Machine-learning estimates, not calculations

* α-Ta(110)/trirutile-type MgTa₂O₆(100): ML-estimated r²SCAN+rVV10 (remark: this method failed a lab check: work of separation) work of separation W_sep 2.09 J/m^2
* Si-terminated A15-structured Mo₃Si(110) covered by CuPd(110): ML-estimated r²SCAN+rVV10 (remark: this method has passed no lab check, and failed one on pairs that react) work of separation W_sep 3.8 J/m^2
* C2/m TaAs2(20-1) on R-3m CuInO2(01-12): ML-estimated r²SCAN+rVV10 (remark: this method failed a lab check: work of separation) work of separation W_sep 1.14 J/m^2
* Ir(111) on N-ended Ta2N(11−21) (ε-Fe2N structure): ML-estimated r²SCAN+rVV10 (remark: this method has passed no lab check, and failed one on pairs that react) work of separation W_sep 3.35 J/m^2
* tetragonal BiOI(001)/tetragonal BaMoO₄(001): ML-estimated r²SCAN+rVV10 work of separation W_sep 0.32 J/m^2
* cubic SrS(100)/cubic SiC₂N₄(100): ML-estimated r²SCAN+rVV10 work of separation W_sep 0.7 J/m^2
* Rh(111) on Re-ended ReB2(0001) (rhenium diboride structure): ML-estimated r²SCAN+rVV10 (remark: this method has passed no lab check, and failed one on pairs that react) work of separation W_sep 5.39 J/m^2
* rhombohedral LiPb(11-20)/hexagonal SrAs(10-10): ML-estimated r²SCAN+rVV10 (remark: this method failed a lab check: work of separation) work of separation W_sep 0.99 J/m^2
* Ir(111) on MoO2(010) (tugarinovite structure): ML-estimated r²SCAN+rVV10 (remark: this method has passed no lab check, and failed one on pairs that react) work of separation W_sep 1.83 J/m^2
* CrB-structured VB(101) covered by Ga(010): ML-estimated r²SCAN+rVV10 (remark: this method has passed no lab check, and failed one on pairs that react) work of separation W_sep 2.89 J/m^2
* cubic YIr₂(110)/cubic LiI(110): ML-estimated r²SCAN+rVV10 (remark: this method failed a lab check: work of separation) work of separation W_sep 1.12 J/m^2
* cubic TiN(100)/tetragonal InGaAs₂(001) [zincblende (100)]: ML-estimated r²SCAN+rVV10 (remark: this method failed a lab check: work of separation) work of separation W_sep 1.14 J/m^2
* P63/mmc Co(0001) on P-3m1 Ag2BaS2(0001): ML-estimated r²SCAN+rVV10 (remark: this method failed a lab check: work of separation) work of separation W_sep 1.09 J/m^2
* In₂O₃(0001) (corundum type) covered by CuZn(110): ML-estimated r²SCAN+rVV10 (remark: this method failed a lab check: a work of adhesion's change between two substrates) work of separation W_sep 1.56 J/m^2
* Pm-3m ScPd3(100) on Fm-3m GdSb(100): ML-estimated r²SCAN+rVV10 work of separation W_sep 2.66 J/m^2
* Fd-3m LaPt2(110) on Cc Cu2SiSe3(010): ML-estimated r²SCAN+rVV10 (remark: this method failed a lab check: work of separation) work of separation W_sep 2.13 J/m^2
* face-centered cubic Pt(110)/hexagonal ZnS(10-10): ML-estimated r²SCAN+rVV10 (remark: this method failed a lab check: work of separation) work of separation W_sep 1.81 J/m^2
* cubic ScPt₃(111)/face-centered cubic Pt(111): ML-estimated r²SCAN+rVV10 work of separation W_sep 4.4 J/m^2
* rock salt-structured KBr(110) covered by Pt(111): ML-estimated r²SCAN+rVV10 (remark: this method failed a lab check: a work of adhesion's change between two substrates) work of separation W_sep 0.63 J/m^2
* orthorhombic NbB(010)/hexagonal Pm(0001): ML-estimated r²SCAN+rVV10 work of separation W_sep 3.24 J/m^2
* hexagonal Hf(10-11)/monoclinic PbTi₃O₇(001): ML-estimated r²SCAN+rVV10 (remark: this method failed a lab check: work of separation) work of separation W_sep 3.14 J/m^2
* hexagonal V₂AlC(0001)/trigonal SiO₂(01-11): ML-estimated r²SCAN+rVV10 (remark: this method failed a lab check: work of separation) work of separation W_sep 2.47 J/m^2
* orthorhombic CaAg(001)/cubic CdS(110): ML-estimated r²SCAN+rVV10 (remark: this method failed a lab check: work of separation) work of separation W_sep 1.56 J/m^2
* B32 LiGa(100)/cubic ScPt₃(100): ML-estimated r²SCAN+rVV10 work of separation W_sep 3.66 J/m^2